Estimates for ideal, clean interfaces

Compound, Functional, Remark, W_sep [J m⁻²]
cubic BaNbO3(111) on xenotime TbPO4(110), estimated r²SCAN+rVV10, this method failed a lab check: work of separation, 1.8
hexagonal SrAg5(11-21) on monoclinic TaON(100), estimated r²SCAN+rVV10, this method failed a lab check: work of separation, 1.32
tetragonal YSi2(103) on monoclinic HgCdO2(11-1), estimated r²SCAN+rVV10, this method failed a lab check: work of separation, 2.01
cubic YSe(100) on tetragonal TiAl(110), estimated r²SCAN+rVV10, -, 2.02